According to ML-r²SCAN, an Y6SiAs2Te3(20-1) slab (space group C2/m, no. 12) has a surface energy σ of 0.75 J/m2. At the ML-r2SCAN+rVV10 level, ZrCl2 in bilayer form (remark: this method failed a lab check) shows a work of adhesion of 0.251 J/m2. According to ML-r²SCAN, a V_Po^0 center in La3TmPo6 (space group Ia-3, no. 206) (μ_Po at the Po-rich limit) has an energy of formation of 3.06 eV. According to ML-r2SCAN+rVV10, Cr2Te5 in bilayer form (remark: this method failed a lab check) has a work of adhesion of 0.463 J/m2. At the ML-r²SCAN level, alunite (KAl3(SO4)2(OH)6) shows a formation enthalpy of -2.00 eV/atom. At the ML-HSE06 on a learned potential's paths level, Zn vacancy (V_Zn) diffusion in zinc monouranate (space group Cmmm, no. 65) (ion charge: 2, path: the easiest) shows a migration barrier of 0.96 eV. According to ML-r2SCAN+rVV10, Ni3N(0001)/cubic ZrO2(110) (remark: this method failed a lab check) has an interfacial work of separation of 1.88 J/m2. At the ML-HSE level, a Gd2OSe2(001) slab (space group Pnma, no. 62) (from the bulk band edges) shows an ionization potential of 6.49 eV. According to ML-r²SCAN, amorphous Co77Hf7Si16 (remark: a learned potential made the glass) has a formation energy E_f of -0.10 eV/atom. At the ML-r2SCAN+rVV10 level, Na2ZnSiSe4 (space group I-42m, no. 121) shows a conduction-band effective mass of 0.30 m₀. At the ML-r2SCAN+rVV10 with HSE06 band edges level, NbRu(101) deposited on Pb2ZrTiO6(100) [perovskite (110)] (remark: this method failed a lab check) shows a Schottky barrier to the conduction band of 0.69 eV. According to ML-HSE06+SOC, the Al0.8125Ga0.1875P–Al0.875Ga0.125P heterointerface on AlAs0.36P0.64(001) (remark: this method failed a lab check) has a CBO (Al0.875Ga0.125P − Al0.8125Ga0.1875P) of -0.04 eV.